amorphous Se39Y34Al27 oxide by ML-r2SCAN with HSE06's shift (remark: a learned potential made the glass; this method failed a lab check) => estimated Tauc gap 4.77 eV
melt-quenched amorphous N52Te33Ba15 by ML-r2SCAN with HSE06's shift (remark: a learned potential made the glass; this method failed a lab check) => estimated Tauc gap 1.76 eV
melt-quenched amorphous Te41S30In29 by ML-r2SCAN with HSE06's shift (remark: a learned potential made the glass; this method failed a lab check) => estimated Tauc gap 0.89 eV
melt-quenched amorphous GeO2-Al2O3 (25.8 mol% Al2O3, balance GeO2) by ML-r2SCAN with HSE06's shift (remark: a learned potential made the glass; this method failed a lab check) => estimated Tauc gap 4.48 eV